Output of a DFT surrogate

Q: What does ML-r2SCAN with HSE06 band edges give for AlGaAs₂(001) with an YIn overlayer (remark: this method failed a lab check)?
A: The hole barrier is 1.21 eV.

Task: estimate the ML-r2SCAN+rVV10 shifted to the HSE06 gap result for C10H6O2Te2 (P21/c).
Answer: refractive index at long wavelengths 2.15

Task: estimate the ML-DFT (r2SCAN) result for AuMg₇Zn₂ (P3̄m1).
Answer: reflectance (450 nm) 81.0 %

Task: estimate the ML-r2SCAN+rVV10 result for CeLa₃Rb₄Te₈ (R3̄m) (at 300 K).
Answer: lattice thermal conductivity (c) 1.65 W/(m K)

Q: What does ML-r2SCAN+rVV10 shifted to the HSE06 gap give for AlPS₂Se₂ (Cc)?
A: The refractive index at 589 nm (along c) is 2.42.

Task: estimate the ML-DFT (r2SCAN) result for Al₆Nb₃O₁₈Sc (Cm).
Answer: distance to the next valence band 0.057 eV

Q: What does ML-r2SCAN+U give for Al₂FeGeO₆ (C2/c)?
A: The predicted least direct gap slope with log volume is -2.64 eV.

Task: estimate the ML-DFT (r2SCAN) result for CScTiZn (R3m).
Answer: mean sound speed 3.60 km/s